Machine-learning estimates for materials that may not exist (not simulated directly)

[ML-r²SCAN+rVV10 with HSE06 band edges] ordered Mg0.25Hg0.5Zn0.25Se (space group I-4), chromium atom occupying a zinc lattice site (CrZn), under the most favorable growth conditions for the defect (remark: further charges may be stable): defect formation energy E^f for a mid-gap Fermi level = 0.95 eV
[ML-r²SCAN with HSE06 band edges] La3AgSiS7 (space group P6_3), vanadium atom occupying a silicon lattice site, under the most favorable growth conditions for the defect (remark: further charges may be stable): defect formation energy E^f for a mid-gap Fermi level = 0.32 eV
[ML-r²SCAN with HSE06 band edges] CsHoO2 (space group P6_3/mmc), chlorine atom occupying an oxygen lattice site (ClO), under the most favorable growth conditions for the defect (remark: further charges may be stable): defect formation energy E^f for a mid-gap Fermi level = 1.81 eV
[ML-r²SCAN with HSE06 band edges] Li2CuRuF8 (space group Cmmm), interstitial fluorine (F_i), under the most favorable growth conditions for the defect (remark: further charges may be stable): defect formation energy E^f for a mid-gap Fermi level = 1.52 eV
[ML-r²SCAN with HSE06 band edges] Bi2W2O9 (space group Pbcn), Ta on W's site, in the growth that favours it most (remark: further charges may be stable): defect formation energy E^f for a mid-gap Fermi level = 0.38 eV
[an ML model of the study of a defect (r²SCAN, against HSE06's band edges)] Mg2TaN3 (space group Cmc2_1), hydrogen at an interstitial site (H_i) (remark: further charges may be stable): E_form (mid-gap Fermi level, growth conditions favoring the defect) = 1.18 eV
[ML-r²SCAN with HSE06 band edges] As9S7 (space group P1), interstitial sulfur (S_i), under the most favorable growth conditions for the defect (remark: further charges may be stable): defect formation energy E^f for a mid-gap Fermi level = 0.61 eV
[an ML model of the study of a defect (r²SCAN, against HSE06's band edges)] Ca2SnO4 (calcium orthostannate) (space group Pna2_1), hydrogen at an interstitial site (H_i) (remark: further charges may be stable): E_form (mid-gap Fermi level, growth conditions favoring the defect) = 0.31 eV
[ML-r²SCAN with HSE06 band edges] AgMgPO4 (space group P21/c), N on O's site, in the growth that favours it most (remark: further charges may be stable): defect formation energy E^f for a mid-gap Fermi level = 4.12 eV
[ML-r²SCAN with HSE06 band edges] AlN (aluminum nitride) (space group Fm-3m), silicon atom occupying a nitrogen lattice site (SiN), under the most favorable growth conditions for the defect (remark: further charges may be stable): defect formation energy E^f for a mid-gap Fermi level = 7.90 eV
[ML-r²SCAN with HSE06 band edges] half-Heusler LiAlGe, lutetium atom occupying a lithium lattice site (LuLi), under the most favorable growth conditions for the defect (remark: further charges may be stable): defect formation energy E^f for a mid-gap Fermi level = 2.03 eV
[ML-r²SCAN with HSE06 band edges] VRuAs (space group F-43m), tellurium atom occupying an arsenic lattice site (Te_As), under the most favorable growth conditions for the defect (remark: further charges may be stable): defect formation energy E^f for a mid-gap Fermi level = 0.76 eV
[ML-r²SCAN with HSE06 band edges] ordered Cd0.8Zn0.2S (space group R3m), copper atom occupying a zinc lattice site (CuZn), under the most favorable growth conditions for the defect (remark: further charges may be stable): defect formation energy E^f for a mid-gap Fermi level = 0.34 eV
[ML-r²SCAN+rVV10 with HSE06 band edges] Ca5VP4 (space group P3m1), La on Ca's site, in the growth that favours it most (remark: further charges may be stable): defect formation energy E^f for a mid-gap Fermi level = 0.25 eV
[ML-r²SCAN with HSE06 band edges] Ag2CdSiS4 (space group Pmn2_1), barium atom occupying a silver lattice site (BaAg), under the most favorable growth conditions for the defect (remark: further charges may be stable): defect formation energy E^f for a mid-gap Fermi level = 1.52 eV
[ML-r²SCAN+rVV10 with HSE06 band edges] Hf2TeS6 (space group C2/m), magnesium atom occupying a tellurium lattice site (MgTe), under the most favorable growth conditions for the defect (remark: further charges may be stable): defect formation energy E^f for a mid-gap Fermi level = 0.55 eV
[ML-r²SCAN+rVV10 with HSE06 band edges] TiS2 (titanium disulfide) (space group R-3m), niobium atom occupying a titanium lattice site (NbTi), under the most favorable growth conditions for the defect (remark: further charges may be stable): defect formation energy E^f for a mid-gap Fermi level = 0.40 eV
[ML-r²SCAN with HSE06 band edges] RbBS3 (space group P2_1/c), chlorine atom occupying a sulfur lattice site (ClS), under the most favorable growth conditions for the defect (remark: further charges may be stable): defect formation energy E^f for a mid-gap Fermi level = 1.53 eV
[ML-r²SCAN+rVV10 with HSE06 band edges] ordered Hg0.5Cd0.5Te0.5Se0.5 (space group R3m), hydrogen at an interstitial site (H_i), under the most favorable growth conditions for the defect (remark: further charges may be stable): defect formation energy E^f for a mid-gap Fermi level = 1.25 eV
[ML-r²SCAN+rVV10 with HSE06 band edges] K2BaBr6 (space group P-1), O on Br's site, in the growth that favours it most (remark: further charges may be stable): defect formation energy E^f for a mid-gap Fermi level = 1.81 eV
[ML-r²SCAN with HSE06 band edges] Mg2GaPN4 (space group Pmn2_1), carbon atom occupying a nitrogen lattice site (CN), under the most favorable growth conditions for the defect (remark: further charges may be stable): defect formation energy E^f for a mid-gap Fermi level = 2.06 eV
[ML-r²SCAN+rVV10 with HSE06 band edges] CaSn4Te5 (space group P4/nmm), vacancy on the tin sublattice (VSn), under the most favorable growth conditions for the defect (remark: further charges may be stable): defect formation energy E^f for a mid-gap Fermi level = -0.62 eV
[an ML model of the study of a defect (r²SCAN, against HSE06's band edges, with one trapped carrier's self-interaction removed)] ZrSnO4 (space group Cmmm), neodymium atom occupying a zirconium lattice site (NdZr) (remark: further charges may be stable): E_form (mid-gap Fermi level, growth conditions favoring the defect) = 2.06 eV